A fitted model's guesses for possibly hypothetical materials (not simulated directly).

| Formula | Symmetry | Functional | Resistivity times mean free path [×10⁻¹⁶ Ω m²] |
|---|---|---|---|
| Ca2 Ni1 Pt3 Sb4 | P4̄m2, No. 115 | ML-DFT-r2SCAN | 18 |